Estimates for ideal, clean interfaces

Formula	Theory	Remark	Work of separation [J/m²]
CoAl (110) bonded to CrB-structured VB (111)	surrogate r²SCAN+rVV10	this method has passed no lab check, and failed one on pairs that react	4.55
Ga (010) bonded to FeSi-structured CoSi (110)	surrogate r²SCAN+rVV10	this method has passed no lab check, and failed one on pairs that react	2.17
Ti3InN (110) [Pm-3m]/Sn (100) [I4_1/amd]	surrogate r²SCAN+rVV10	-	3.07
ZnGeAs2 (110) [I-42d]/RuGa2 (001) [Fddd]	surrogate r²SCAN+rVV10	-	1.69
P42/mnm MoO2(001) on Cmcm Fe3Al2Si4(010)	surrogate r²SCAN+rVV10	-	2.39
SbI3 (10-11) [R-3]/Ca2Si (001) [Pnma]	surrogate r²SCAN+rVV10	-	1.36
YGe3 (010) [Cmcm]/YbHg (100) [Pm-3m]	surrogate r²SCAN+rVV10	-	2.47
MgB2 (0001) [P6/mmm]/YRh2 (111) [Fd-3m]	surrogate r²SCAN+rVV10	-	5.19
YCu5 (10-10) [P6/mmm]/Zr5Te4 (110) [I4/m]	surrogate r²SCAN+rVV10	-	1.61
HfN (100) [Fm-3m]/Tl (10-10) [P6_3/mmc]	surrogate r²SCAN+rVV10	-	1.15
Sr (111) bonded to β-YF3-structured YF3 (001)	surrogate r²SCAN+rVV10	this method failed a lab check: a work of adhesion's change between two substrates	0.89
LiH (100) [Fm-3m]/Cs2TeBr6 (100) [Fm-3m]	surrogate r²SCAN+rVV10	-	0.13